crystal  symmetry  system  theory  IP [eV]
Cs2 La1 N4 Re1  P21  (10-1)-oriented surface, from the bulk band edges  ML-hybrid DFT (HSE06)  3.02
Ga1 O4 V1  C2/m  (100)-oriented surface, from the bulk band edges  ML-hybrid DFT (HSE06)  10.31